HfRhPdSn in F-43m by ML-DFT-r2SCAN → estimated VBM–CBM gap 0.00 eV
Fm-3m Pt(111) on F-43m YNiSb(100) by ML-r2SCAN+rVV10 (remark: this method failed a lab check) → work of separation W_sep 3.27 J m-2